Estimates for ideal, clean interfaces

BiF3 (101) covered by NdGa2 (0001) / ML-r²SCAN+rVV10 (remark: this method failed a lab check: work of separation) / work of interfacial separation: 3.7 J/m²
PdCu3 (100) covered by CoSn (10-10) / ML-r²SCAN+rVV10 / work of interfacial separation: 3.16 J/m²
CoCr2O4 (100) covered by ZnCr2O4 (100) / ML-r²SCAN+rVV10 / work of interfacial separation: 4.68 J/m²
P63/mmc Hf(0001) on 6H SiC(0001)B / ML-r²SCAN+rVV10 (remark: this method failed a lab check: work of separation) / work of interfacial separation: 5.94 J/m²